Estimated by a model fitted to DFT

1. o-HfO₂ (space group Pca2₁), pair made of tungsten substituting for hafnium and a potassium interstitial: ML-HSE06 (remark: shallow levels aren't counted) ε(3-/2-) − E_v 5.13 eV